Er3Al2Fe3Ru6 (Im-3m) was studied in ML-r²SCAN, where its plasma frequency equals 2.84 eV.

Within ML-r²SCAN, monoclinic Ba2W3Ge4 (C2/m) is found to have a plasma frequency of 2.15 eV.

the a-SiO2/a-HfO2 heterostructure with a ternary oxide interlayer of 75 cation% B and 25 cation% Sc was studied in ML-r²SCAN (remark: a learned potential made the glass; this method failed a lab check; the HfO2 is largely crystalline), where its ΔVt equals -0.187 V.

Rb3LiV4P4H4O24 (P21/c) was studied in ML-GW (G₀W₀@r²SCAN), where its predicted E_gap equals 4.52 eV.

Within ML-r²SCAN+rVV10 with HSE06 band edges, the NiAl(110)/monolayer BiOBr contact (remark: this method failed a lab check) is found to have a Schottky barrier Φn of -0.13 eV.

rhombohedral Ba2NBr (R-3m) was studied in ML-HSE, where its optical permittivity ε_opt equals 4.68.

Within ML-r²SCAN+rVV10, monoclinic Cs2Ce2SiSe6 (C2/m) is found to have a ΔEf of -1.57 eV atom⁻¹.

Within an ML model of the study of adsorption in HSE06+D4 (starting from r²SCAN+rVV10's structures), the (101) surface of CdGa2Se4 (Pmn21) is found to have a CO adsorption energy (HSE06+D4) of -0.46 eV.

the cubic CaO(100)/orthorhombic Ba5Sb4(100) interface, lattice match 2 was studied in ML-r²SCAN+rVV10 with HSE06 band edges, where its VBM of the film relative to the substrate equals -1.79 eV.

Zn_Ag in triclinic AgZn2InSe4 (P-1) was studied in ML-HSE (remark: further charges may be stable), where its (+1/0) charge transition level above the VBM equals 1.47 eV.

A dilute Al solute in V (P63/mmc) was studied in ML-r²SCAN, where its solution energy E_sol (elemental solute reference) equals -0.80 eV.

tetragonal Sc5Ir4Ge10 (P4/mbm) was studied in ML-r²SCAN, where its shear modulus G equals 54 GPa.

hexagonal K3S4 (P6_3/m) was studied in ML-r²SCAN (remark: without LO-TO splitting), where its top zone-centre optical mode equals 487 1/cm.

Within ML-r²SCAN, Zr2Ti4As3N3 (R-3m) is found to have a ΔEf of -1.44 eV atom⁻¹.

Within ML-r²SCAN+rVV10, amorphous Ge34Ga31Se35 (remark: a learned potential made the glass) is found to have a modulus of elasticity of 61 GPa.

monoclinic LaY4AlN6 (P2_1/m) was studied in ML-r²SCAN, where its predicted E_gap equals 0.72 eV.

Within ML-r²SCAN, the (010) surface of RbLa4Cu9Ni2Pb (Cmmm) is found to have an E_surf of 0.15 J m-2.

Within ML-r²SCAN+rVV10 with HSE06 band edges, the fcc Pd(111)/rhombohedral CuRhO2(01-12) contact (remark: this method failed a lab check) is found to have a Schottky barrier Φn of 1.27 eV.

Imma SiB3(010) on F-43m CdS(110) was studied in ML-r²SCAN+rVV10 (remark: this method failed a lab check), where its work of interfacial separation equals 1.74 J m-2.

amorphous Sb48In9Se43 was studied in ML-r²SCAN+rVV10 (remark: a learned potential made the glass), where its energy of formation from the elements equals -0.16 eV atom⁻¹.

Within ML-PBE0, tetragonal Y9FeTe6Mo2O12 (P-4) is found to have an ε(0) of 20.9.

rhombohedral K3Ir2H9 (R-3c) was studied in ML-r²SCAN+rVV10 (remark: without LO-TO splitting), where its top zone-centre optical mode equals 2235 1/cm.

Within ML-HSE, Va_La in orthorhombic LaInSe3 (Pnma) (remark: further charges may be stable) is found to have a (0/−1) charge transition level above the VBM of 0.28 eV.

AcLaGe2O7 (P42/mcm) was studied in ML-r²SCAN, where its optical permittivity ε_opt equals 3.77.